In0.5Ga0.5As0.5625P0.4375–AlAsP (75% P) heterointerface on a (001) AlAs substrate by ML-HSE06 + SOC (remark: this method failed a lab check) => ΔEc (AlAs0.25P0.75 relative to In0.5Ga0.5As0.5625P0.4375) -0.1 eV
GaAs–In0.25Al0.6875Ga0.0625P heterointerface on a (001) AlAs0.75P0.25 substrate by ML-HSE06 + SOC (remark: this method failed a lab check) => ΔEc (In0.25Al0.6875Ga0.0625P relative to GaAs) -0.1 eV
Al0.96875Ge0.03125–Sn heterointerface on a (001) Si0.75Ge0.25 substrate by ML-HSE06 + SOC (remark: this method failed a lab check) => ΔEc (Sn relative to Al0.96875Ge0.03125) 0.1 eV
In0.125Al0.75Ga0.125As–In0.125Al0.125Ga0.75P heterointerface on a (110) GaAs substrate by ML-HSE06 + SOC (remark: this method failed a lab check) => ΔEc (In0.125Al0.125Ga0.75P relative to In0.125Al0.75Ga0.125As) 0.0 eV
CdMgTe (75% Cd)–Zn0.125Cd0.125Mg0.75Te heterointerface on a (001) Zn0.125Cd0.875Te substrate by ML-HSE06 + SOC (remark: this method failed a lab check) => ΔEc (Zn0.125Cd0.125Mg0.75Te relative to Cd0.75Mg0.25Te) 0.5 eV
InGaSb (6.25% In)–AlGaSb (68.75% Al) heterointerface on a (001) InP substrate by ML-HSE06 + SOC (remark: this method failed a lab check) => ΔEc (Al0.6875Ga0.3125Sb relative to In0.0625Ga0.9375Sb) 0.0 eV
Zn0.125Mg0.875S0.3125Se0.6875–In0.6875Al0.25Ga0.0625P heterointerface on a (001) GaSb substrate by ML-HSE06 + SOC (remark: this method failed a lab check) => ΔEc (In0.6875Al0.25Ga0.0625P relative to Zn0.125Mg0.875S0.3125Se0.6875) -0.5 eV
AlGaAs (50% Al)–InAlP (50% In) heterointerface on a (001) GaAs substrate by ML-HSE06 + SOC (remark: this method failed a lab check) => ΔEc (In0.5Al0.5P relative to Al0.5Ga0.5As) -0.3 eV
Al0.4375Ga0.5625P0.6875Sb0.3125–ZnSeTe (6.25% Te) heterointerface on a (001) AlP0.75Sb0.25 substrate by ML-HSE06 + SOC (remark: this method failed a lab check) => ΔEc (ZnSe0.9375Te0.0625 relative to Al0.4375Ga0.5625P0.6875Sb0.3125) -0.2 eV
In0.125Al0.875As0.125P0.875/Al0.8125Ga0.1875As0.75P0.25 on InP(001) by ML-HSE06 + SOC (remark: this method failed a lab check) => ΔEc (Al0.8125Ga0.1875As0.75P0.25 relative to In0.125Al0.875As0.125P0.875) 0.2 eV
InAs0.625P0.375/Zn0.6875Mg0.3125S0.875Se0.125 on GaAs(001) by ML-HSE06 + SOC (remark: this method failed a lab check) => ΔEc (Zn0.6875Mg0.3125S0.875Se0.125 relative to InAs0.625P0.375) 0.8 eV
In0.6875Al0.25Ga0.0625P/Al0.1875Ga0.8125As on GaSb(001) by ML-HSE06 + SOC (remark: this method failed a lab check) => ΔEc (Al0.1875Ga0.8125As relative to In0.6875Al0.25Ga0.0625P) -0.3 eV
ZnTe–InAsSb (6.25% Sb) heterointerface on a (001) Al0.125Ga0.875Sb substrate by ML-HSE06 + SOC (remark: this method failed a lab check) => ΔEc (InAs0.9375Sb0.0625 relative to ZnTe) -1.6 eV
GaAsSb (12.5% Sb)–AlGaAs (75% Al) heterointerface on a (110) Si substrate by ML-HSE06 + SOC (remark: this method failed a lab check) => ΔEc (Al0.75Ga0.25As relative to GaAs0.875Sb0.125) -0.1 eV
CdTe–Hg0.3125Mg0.6875Se0.1875Te0.8125 heterointerface on a (001) CdS0.5Te0.5 substrate by ML-HSE06 + SOC (remark: this method failed a lab check) => ΔEc (Hg0.3125Mg0.6875Se0.1875Te0.8125 relative to CdTe) -0.1 eV
InGaAs (25% In)–Al0.625Ga0.375As0.6875P0.3125 heterointerface on a (001) Al0.9375Ga0.0625As substrate by ML-HSE06 + SOC (remark: this method failed a lab check) => ΔEc (Al0.625Ga0.375As0.6875P0.3125 relative to In0.25Ga0.75As) 0.4 eV